Approximate values: calculated results with some random noise added.

Our approximate r²SCAN estimate of the relative energy of an interstitial in the bulk of Si0.75Ge0.25 (main interface site as zero) for sulfur occupying Ge or Si lattice sites at the interface of Si0.75Ge0.25 on (110)-oriented silicon (1.19×10¹⁴/cm²) (remark: the alloy is an ordered stand-in) is about 0.11 eV.
Density functional theory with approximate HSE06 puts the metastable trap depth E_c − E_t (+/0) for Si on Al's site next to Zr on Al's site in alpha-Al2O3 (R-3c) at 2.81 eV.
The approximate HSE06 result for the E_bind (positive if bound) for (O_N–V_Al)[−] formed from O_N[+] + V_Al[2−] of O on N's site next to a vacancy of Al in wurtzite AlN (P63mc) (remark: v_Al can rearrange into a lower defect) is 2.51 eV.
At the approximate r²SCAN level, the Arrhenius activation energy for diffusion for diffusion of the Ge_W-V_W complex in bcc wolfram is 4.9 eV.
System: interstitial N in wurtzite GaN (P63mc); functional: approximate r²SCAN; trap level E_t − E_v (3+/2+): about -0.8 eV.
